These calculated values have been blurred a little, so none is exact

approximate HSE06 gives the P_Si-Zr_Si pair in α-quartz SiO2 (remark: the host may rearrange around P_Si–Zr_Si(-1)) a ε(+1/-1) − E_V of 5.58 eV.
approximate HSE06 gives the N-on-O substitution adjacent to interstitial F in crystalline InGaZnO4, with Ga and Zn ordered in rows (remark: N_O–F_i(0) can rearrange into a lower defect; the host may rearrange around N_O–F_i(0); N_O–F_i can rearrange into a lower defect) a (0/-1) level measured from the valence band maximum of 2.56 eV.